Properties predicted by machine learning (not first-principles results).

We ran ML-r²SCAN+rVV10 with HSE06 band edges on Zn₃P₂(001) covered by Be(0001) (remark: this method failed a lab check) and found that its ΦBn is 0.90 eV.
We ran ML-r2SCAN on the (001) facet of orthorhombic Bi4 N5 Na1 (Immm) and found that its surface formation energy is 0.22 J m⁻².
When the (151) facet of orthorhombic Sn2 Zn2 Zr1 (Cmcm) is calculated with ML-RPBE, the RPBE adsorption energy of OH is -0.97 eV.
We ran ML-r²SCANh on monoclinic sodium orthotantalate (C2/m) (remark: without LO-TO splitting) and found that its highest phonon wavenumber at q = 0 (without LO–TO splitting) is 784 1/cm.
When a crystalline LuN/HfO₂ stack, interfacial oxygen 4.5 nm⁻² is calculated with ML-r2SCAN (remark: a learned potential made the glass; this method failed a lab check), the effective gate work function φm,eff is 4.30 eV.
When Se15O42(AsO4)2 (R-3) is calculated with ML-r2SCAN (remark: without LO-TO splitting), the highest phonon wavenumber at q = 0 (without LO–TO splitting) is 1075 1/cm.
We ran ML-r²SCAN+rVV10 with HSE06 band edges on monolayer ZrS3 on Tl(10-10) (remark: this method failed a lab check) and found that its ΦBn is 0.05 eV.
We ran ML-r²SCAN+rVV10 on orthorhombic ordered In₃AsSe₂.₅S₀.₅ (Aem2) and found that its predicted energy band gap is 0.83 eV.
When the (100) facet of orthorhombic KH₁₄C₁₁O₇ (Pnma) is calculated with ML-r²SCAN+rVV10, the surface formation energy is 0.19 J m⁻².
When orthorhombic S2 Sc2 Te1 (Immm) is calculated with ML-HSE06, the high-frequency dielectric constant is 7.61.
We ran ML-r2SCAN on the Zn–Pd exchange defect in orthorhombic Pd1 Y1 Zn1 (Pnma) (charge: 0) and found that its E_f (close antisite pair) is 0.75 eV.
We ran ML-r2SCAN on LaCo3GeC (P6/mmm) and found that its modulus of elasticity in shear is 81 GPa.